{"compound": "Rh(001)/fluorite-structured CaF₂(110) stack", "method": "ML-r²SCAN+rVV10", "equilibrium interface separation d_eq [Å]": 2.38}
{"compound": "Zn(0001)/β-YF3-structured YF₃(001) stack", "method": "ML-r²SCAN+rVV10", "equilibrium interface separation d_eq [Å]": 2.43}
{"compound": "Os(0001) on PtSi(011) (MnP structure)", "method": "ML-r²SCAN+rVV10", "equilibrium interface separation d_eq [Å]": 1.94}
{"compound": "Pt3Sn(111) on NaCl(001) (rock salt structure)", "method": "ML-r²SCAN+rVV10", "equilibrium interface separation d_eq [Å]": 3.02}
{"compound": "In(101)/Ru-terminated caesium chloride-structured RuSi(111) stack", "method": "ML-r²SCAN+rVV10", "equilibrium interface separation d_eq [Å]": 1.94}
{"compound": "Co(0001)/orthorhombic perovskite-structured LaScO₃(010) stack", "method": "ML-r²SCAN+rVV10", "equilibrium interface separation d_eq [Å]": 1.87}
{"compound": "Ir(001) on MoO2(100) (tugarinovite structure)", "method": "ML-r²SCAN+rVV10", "equilibrium interface separation d_eq [Å]": 1.74}
{"compound": "CoAl(110) on Nb2O5(111) (B-type pentoxide structure)", "method": "ML-r²SCAN+rVV10", "equilibrium interface separation d_eq [Å]": 1.37}
{"compound": "Sb(0001) on Pt2Si(100) (ThH2 structure)", "method": "ML-r²SCAN+rVV10", "equilibrium interface separation d_eq [Å]": 2.26}
{"compound": "V(110)/CrB-structured TaB(111) stack", "method": "ML-r²SCAN+rVV10", "equilibrium interface separation d_eq [Å]": 1.73}
{"compound": "RuAl(110)/lithium niobate-structured LiTaO₃(101̄0) stack", "method": "ML-r²SCAN+rVV10", "equilibrium interface separation d_eq [Å]": 1.63}
{"compound": "Pd(111)/TaN(001) (rock salt type) stack", "method": "ML-r²SCAN+rVV10", "equilibrium interface separation d_eq [Å]": 2.20}
{"compound": "Zn(0001) on Sr-ended SrHfO3(010) (orthorhombic perovskite structure)", "method": "ML-r²SCAN+rVV10", "equilibrium interface separation d_eq [Å]": 2.69}
{"compound": "Pt(111)/Sc-terminated aluminium diboride-structured ScB₂(0001) stack", "method": "ML-r²SCAN+rVV10", "equilibrium interface separation d_eq [Å]": 2.24}
{"compound": "Rh(001)/MnP-structured NiSi(210) stack", "method": "ML-r²SCAN+rVV10", "equilibrium interface separation d_eq [Å]": 1.37}
{"compound": "W(110)/BaO-terminated cubic perovskite-structured BaZrO₃(001) stack", "method": "ML-r²SCAN+rVV10", "equilibrium interface separation d_eq [Å]": 2.47}
{"compound": "Zn(0001)/orthorhombic perovskite-structured NaTaO₃(120) stack", "method": "ML-r²SCAN+rVV10", "equilibrium interface separation d_eq [Å]": 2.36}
{"compound": "Nb(110)/lithium niobate-structured LiNbO₃(112̄0) stack", "method": "ML-r²SCAN+rVV10", "equilibrium interface separation d_eq [Å]": 1.27}
{"compound": "Pt(111)/orthorhombic perovskite-structured LaGaO₃(100) stack", "method": "ML-r²SCAN+rVV10", "equilibrium interface separation d_eq [Å]": 1.95}
{"compound": "Ir(111)/N-terminated ε-Fe2N-structured Ta₂N(1̄21̄1) stack", "method": "ML-r²SCAN+rVV10", "equilibrium interface separation d_eq [Å]": 1.54}
{"compound": "W(110)/calcium hexaboride-structured LaB₆(111) stack", "method": "ML-r²SCAN+rVV10", "equilibrium interface separation d_eq [Å]": 1.71}
{"compound": "Mg(0001)/ζ-Fe2N-structured W₂C(111) stack", "method": "ML-r²SCAN+rVV10", "equilibrium interface separation d_eq [Å]": 1.54}
{"compound": "Bi(0001)/N-terminated ε-Fe2N-structured Ta₂N(1̄21̄1) stack", "method": "ML-r²SCAN+rVV10", "equilibrium interface separation d_eq [Å]": 1.53}
{"compound": "Al(111)/niobium monoxide-structured NbO(110) stack", "method": "ML-r²SCAN+rVV10", "equilibrium interface separation d_eq [Å]": 1.80}
{"compound": "Ni(001) on TaB(101) (CrB structure)", "method": "ML-r²SCAN+rVV10", "equilibrium interface separation d_eq [Å]": 1.50}
{"compound": "Ta(110)/La-terminated X1 oxyorthosilicate-structured La₂SiO₅(010) stack", "method": "ML-r²SCAN+rVV10", "equilibrium interface separation d_eq [Å]": 1.80}
{"compound": "Mo(110)/Re-terminated rhenium diboride-structured ReB₂(0001) stack", "method": "ML-r²SCAN+rVV10", "equilibrium interface separation d_eq [Å]": 2.28}
{"compound": "V(110)/B-type pentoxide-structured Nb₂O₅(100) stack", "method": "ML-r²SCAN+rVV10", "equilibrium interface separation d_eq [Å]": 1.12}
{"compound": "CuZn(110)/K-terminated cubic perovskite-structured KMgF₃(001) stack", "method": "ML-r²SCAN+rVV10", "equilibrium interface separation d_eq [Å]": 3.13}
{"compound": "Pd(111)/rock salt-structured TiN(001) stack", "method": "ML-r²SCAN+rVV10", "equilibrium interface separation d_eq [Å]": 2.24}
{"compound": "Ga(010)/molybdite-structured MoO₃(100) stack", "method": "ML-r²SCAN+rVV10", "equilibrium interface separation d_eq [Å]": 1.45}
{"compound": "Os(0001)/wurtzite-structured BeO(101̄0) stack", "method": "ML-r²SCAN+rVV10", "equilibrium interface separation d_eq [Å]": 2.30}